Machine-learning estimates, not calculations

When P213 PdGa(100) on P-62m Pt2Ge(10-10) is calculated with ML-r2SCAN+rVV10, the work of separation is 2.9 J/m².
We ran ML-r2SCAN+rVV10 on Cmcm YSi(010) on P63/mmc Ru(0001) and found that its work of separation is 3 J/m².
We ran ML-r2SCAN+rVV10 on P21/c Pt5Se4(001) on Fd-3m TiW(110) [bcc (110)] and found that its work of separation is 3.6 J/m².
We ran ML-r2SCAN+rVV10 on strontium hafnate (010) with a NbIr(100) overlayer (remark: this method failed a lab check: work of separation) and found that its work of separation is 2.2 J/m².
We ran ML-r2SCAN+rVV10 on I-42d AgAlSe2(110) on I4/mmm Ba2ZnN2(101) and found that its work of separation is 0.5 J/m².
We ran ML-r2SCAN+rVV10 on Pnma TiSi(110) on I4/mmm Ba4Sb2O(001) (remark: this method failed a lab check: work of separation) and found that its work of separation is 1 J/m².
We ran ML-r2SCAN+rVV10 on a film of scandium(0001) on Ti-terminated Ti2SC(0001) (remark: this method has passed no lab check, and failed one on pairs that react) and found that its work of separation is 3.4 J/m².
We ran ML-r2SCAN+rVV10 on Li2PdO2(001) with a nickel carbide (11-23) overlayer (remark: this method failed a lab check: work of separation) and found that its work of separation is 1.1 J/m².
We ran ML-r2SCAN+rVV10 on Pm-3m HoHg(100) on P21/m TiS3(001) (remark: this method failed a lab check: work of separation) and found that its work of separation is 3.5 J/m².
We ran ML-r2SCAN+rVV10 on cubic tantalum nitride (100) with an actinium(110) overlayer and found that its work of separation is 1.5 J/m².
We ran ML-r2SCAN+rVV10 on Ca4Sb2O(001) with an indium(I) iodide (010) overlayer and found that its work of separation is 0.6 J/m².
We ran ML-r2SCAN+rVV10 on a film of gold(001) on 4H-type silicon carbide (11−20) (remark: this method failed its lab check) and found that its work of separation is 2.3 J/m².
We ran ML-r2SCAN+rVV10 on strontium zinc oxide (001) with a tin(100) overlayer (remark: this method failed a lab check: work of separation) and found that its work of separation is 1.3 J/m².
When P6/mmm La10Si8O3(10-10) on P4/mmm PdHg(110) is calculated with ML-r2SCAN+rVV10, the work of separation is 2 J/m².
When rubidium tetrafluoroaluminate (001) with a NdZn(110) overlayer is calculated with ML-r2SCAN+rVV10 (remark: this method failed a lab check: work of separation), the work of separation is 0.2 J/m².
When platinum(100) with a niobium-germanium(100) overlayer is calculated with ML-r2SCAN+rVV10, the work of separation is 5.9 J/m².
When Zr2N2S(0001) with a copper(100) overlayer is calculated with ML-r2SCAN+rVV10 (remark: this method failed a lab check: work of separation), the work of separation is 1.7 J/m².
We ran ML-r2SCAN+rVV10 on lithium fluoride (100) with a neodymium oxide (0001) overlayer and found that its work of separation is 0.5 J/m².
We ran ML-r2SCAN+rVV10 on triiron silicide (100) with a thorium monophosphide (100) overlayer and found that its work of separation is 3.3 J/m².
We ran ML-r2SCAN+rVV10 on sodium chloride (100) with a rhodium monotelluride (10-10) overlayer (remark: this method failed a lab check: work of separation) and found that its work of separation is 0.2 J/m².
When Sr(001) on TiSi2(111) (C54 structure) is calculated with ML-r2SCAN+rVV10 (remark: this method has passed no lab check, and failed one on pairs that react), the work of separation is 1.6 J/m².
We ran ML-r2SCAN+rVV10 on monoclinic molybdenum dioxide (10-1) with an IrGe(001) overlayer and found that its work of separation is 1.1 J/m².
When R-3m Bi(0001) on Cmcm CaAg(001) is calculated with ML-r2SCAN+rVV10, the work of separation is 1.1 J/m².
We ran ML-r2SCAN+rVV10 on Sr3Sn2O7(100) with an AgLaOS(001) overlayer and found that its work of separation is 1.3 J/m².
When Fd-3m LuRh2(100) on Pnma SrCO3(101) is calculated with ML-r2SCAN+rVV10 (remark: this method failed a lab check: work of separation), the work of separation is 1.4 J/m².
We ran ML-r2SCAN+rVV10 on Ti3AlC(111) with a PdHg(101) overlayer and found that its work of separation is 3.2 J/m².
We ran ML-r2SCAN+rVV10 on P63/mmc Ti2InN(10-10) on Cmcm Zr3AlN(010) and found that its work of separation is 1.9 J/m².
When yttrium disilicate (110) with a CaZn2P2(0001) overlayer is calculated with ML-r2SCAN+rVV10, the work of separation is 1 J/m².
We ran ML-r2SCAN+rVV10 on I4/mmm In(101) on P42/mnm SnO2(101) (remark: this method failed a lab check: work of separation) and found that its work of separation is 1.3 J/m².
We ran ML-r2SCAN+rVV10 on potassium iodide (100) with a tantalum triselenide (10-2) overlayer (remark: this method failed a lab check: work of separation) and found that its work of separation is 0.2 J/m².
We ran ML-r2SCAN+rVV10 on palladium ditelluride (0001) with a dimolybdenum carbide (101) overlayer and found that its work of separation is 2.5 J/m².
We ran ML-r2SCAN+rVV10 on Pb(001) on ReB2(11−20) (rhenium diboride structure) (remark: this method has passed no lab check, and failed one on pairs that react) and found that its work of separation is 2 J/m².